Compound; Symmetry; Theory; CIELAB lightness L*
Rh2Ru; No. 71; ML-r2SCAN; 92
CdDy2Sn2; No. 127; ML-r2SCAN; 76